A fitted model's guesses for known or invented materials

crystal, symmetry, method, result
Ca2SiPb2O8, R-3, ML-DFT-r2SCAN, electronic contribution to the dielectric constant from r2SCAN 4.3
Ag12PbHg6Ge5S24, P1, ML-r2SCANh, ε∞ 7.0
C2TeSe2, "P1, #1", ML-r2SCAN and r2SCAN+rVV10, ε∞ 7.4
Rb5IBr4, "Immm, #71", ML-DFT-r2SCAN, electronic contribution to the dielectric constant from r2SCAN 2.5
Li6Al15Bi5P12, "P21, #4", ML-DFT-r2SCAN, electronic contribution to the dielectric constant from r2SCAN 9
BaCaMgH6, "R3, #146", ML-DFT-HSE06, ε∞ 3.8
SrLa4Ti4O15, "P-3, #147", ML-DFT-r2SCAN, ε∞ 5.4
C18H14N2O4S, P-1, ML-PBE0, ε∞ 2.9
CrP4O12, P-1, "ML-HSE06, on the structure from r2SCAN+U", HSE06 electronic dielectric constant 3.2
GeSiS3, "P1, #1", ML-DFT-r2SCAN, electronic contribution to the dielectric constant from r2SCAN 5.7
Cu4As2BrClO8, P21/m, ML-DFT-HSE06, ε∞ 3.7
RaYSe2F, "P4/mmm, #123", ML-DFT-HSE06, ε∞ 4.9
SrLa2Al4Bi2S13, P2/c, ML-DFT-r2SCAN, ε∞ 6.1
Cu2Nb8O21, "C2/m, #12", ML-DFT-r2SCAN, electronic contribution to the dielectric constant from r2SCAN 7.1
ZnSi4O9, "P321, #150", ML-DFT-HSE06, ε∞ 2.5
PbHfGeO5, P-1, ML-DFT-r2SCAN, ε∞ 4.3
TiBi4Se8, "F-43m, #216", ML-DFT-r2SCAN, electronic contribution to the dielectric constant from r2SCAN 12
Cs2TiS3, "R-3, #148", ML-DFT-HSE06, ε∞ 4.1
Ni2V4O9, P1, ML-DFT-HSE06, ε∞ 6.8
BaCa2Sb2, P-3m1, ML-DFT-r2SCAN, electronic contribution to the dielectric constant from r2SCAN 6.9
TlSmFe4O7, "P1, #1", ML-r2SCAN+U and HSE06, ε∞ 4.6
ZrSn3O8, P21212, ML-DFT-HSE06, ε∞ 4.0
Ba4Al6O12Se, "I-43m, #217", ML-DFT-HSE06, ε∞ 2.9
PdNiF5, "P-1, #2", ML-PBEsol+U, ε∞ 4.2